Predictions of a model fitted to DFT (not calculations)

Q: What does ML-r²SCAN+rVV10 give for Cd$_{2}$MgS$_{5}$Zn$_{2}$ (I$\bar{4}$m2, No. 119) (remark: without LO-TO splitting)?
A: The highest phonon wavenumber at q = 0 (without LO–TO splitting) is 381 cm⁻¹.

Q: What does ML-DD-RSH-CAM give for Li incorporated on the Zn sublattice (LiZn) in AlNO$_{2}$Zn$_{2}$ (Cmc2$_{1}$, No. 36) (remark: further charges may be stable)?
A: The trap level E$_{t}$ − E$_{v}$ (0/1-) is 2.30 eV.

Q: What does an ML model of a dielectric-dependent hybrid with spin–orbit coupling give for SrGeO3/PbZr0.75Sn0.25O3 on PbZrO3(001) (remark: this method failed a lab check)?
A: The barrier height for holes going from the first layer to the second layer is -0.39 eV.

Q: What does ML-r²SCAN with hybrid band edges give for amorphous Hf0.7Si0.3O2 on monolayer MoS2 (remark: a learned potential made the glass; this method failed a lab check)?
A: The barrier height for electrons going from the semiconductor to the insulator is 2.40 eV.

Task: estimate the ML-G0W0 with spin-orbit coupling result for BaSe$_{5}$Zn$_{4}$ (P$\bar{4}$m2, No. 115).
Answer: estimated band gap 2.34 eV

Task: estimate the ML-HSE06 with spin–orbit coupling result for In0.1875Al0.8125As0.0625P0.9375/In0.5625Al0.375Ga0.0625P on Al0.25Ga0.75P(001) (remark: this method failed a lab check).
Answer: barrier height for electrons going from the first layer to the second layer 0.13 eV

Task: estimate the ML-r²SCAN result for LaO$_{6}$Sc$_{3}$ (C2, No. 5).
Answer: m$_{h}$* 3.9 m0

Task: estimate the ML-r²SCAN+rVV10 result for non-crystalline yttrium-germanium-arsenic-selenium (12 at.% Y, 17 at.% Ge, 8 at.% As and 63 at.% Se) (remark: a learned potential made the glass).
Answer: volumetric mass density 4.49 g/cm³

Q: What does ML-r²SCAN with HSE06 band edges give for Ta on Po's site in PoO2 (Fm-3m) (in the growth that favours it most) (remark: further charges may be stable)?
A: The ΔH$_{f}$ (E$_{F}$ = E$_{VBM}$ + E$_{g}$/2) is -0.48 eV.

Task: estimate the ML-r²SCAN result for C$_{4}$Ca$_{2}$N$_{12}$Pd$_{3}$Ru (R$\bar{3}$, No. 148).
Answer: conduction-band effective mass 1.58 m0

Q: What does ML-r²SCAN+rVV10 with HSE06 band edges give for the cubic BaF$_{2}$ (110)/BaGa$_{2}$O$_{4}$ (0001) [P6$_{3}$22] heterojunction?
A: The barrier height for holes going from the film to the substrate is -2.16 eV.

Task: estimate the ML-r²SCAN result for CaSi$_{2}$Th$_{2}$ (Immm, No. 71).
Answer: G-modulus 44.7 GPa

Task: estimate the ML-r²SCAN result for a Pt$_{3}$Ru/ZrO$_{2}$ stack (remark: a learned potential made the glass).
Answer: work per unit area to separate the interface without relaxation 1.67 J/m^2

Q: What does ML-r²SCAN+rVV10 give for the (001) surface of YAlSiO5 (P21/c)?
A: The ionization energy is 6.73 eV.

Task: estimate the ML-r²SCAN result for the As$_{2}$O$_{7}$Zr(1 0 0) surface (Pnnm, No. 58).
Answer: ionization energy 8.51 eV

Task: estimate the ML-r²SCAN with HSE06 band edges result for Cl on O's site in BaCO3 (Pmmn) (remark: further charges may be stable).
Answer: trap level E$_{t}$ − E$_{v}$ (1+/0) 3.54 eV

Q: What does ML-HSE06 give for Nb$_{3}$O$_{24}$Rb$_{4}$TaTe$_{4}$ (P$\bar{3}$m1, No. 164)?
A: The estimated band gap is 3.59 eV.

Task: estimate the ML model of the study of adsorption in HSE06+D4 (starting from r²SCAN's structures) result for the (10-1) surface of Ba2Ag2Te3 (C2/m).
Answer: HSE06+D4 adsorption energy of oxygen 1.55 eV

Q: What does ML-r²SCAN give for AlCoMnPd (F$\bar{4}$3m, No. 216)?
A: The formation enthalpy is -0.54 eV/atom.

Q: What does an ML model of a dielectric-dependent hybrid with spin–orbit coupling give for PbHf$_{0.75}$Zr$_{0.25}$O$_{3}$/KTaO$_{3}$, strained to BiSc$_{0.75}$In$_{0.25}$O$_{3}$ (001) (remark: this method failed a lab check)?
A: The barrier height for holes going from the first layer to the second layer is 0.85 eV.

Task: estimate the ML-r²SCAN result for the neutral O vacancy (VO) in Al$_{3}$Ga$_{2}$O$_{8}$ (C2/m, No. 12) (O-rich growth conditions).
Answer: ΔE$_{f}$ -0.19 eV

Task: estimate the ML-HSE06 with spin–orbit coupling result for In$_{0.5625}$Al$_{0.1875}$Ga$_{0.25}$As/Al$_{0.625}$Ga$_{0.375}$As$_{0.5625}$Sb$_{0.4375}$, strained to In$_{0.375}$Al$_{0.625}$As (001) (remark: this method failed a lab check).
Answer: barrier height for electrons going from the first layer to the second layer 0.83 eV

Q: What does ML-r²SCAN give for As$_{3}$Au$_{3}$Cu$_{2}$ (Pm$\bar{3}$m, No. 221)?
A: The formation enthalpy is 0.12 eV/atom.

Q: What does ML-r²SCAN give for the (100) surface of Hf4C (Cmmm)?
A: The surface energy per unit area is 1.96 J/m^2.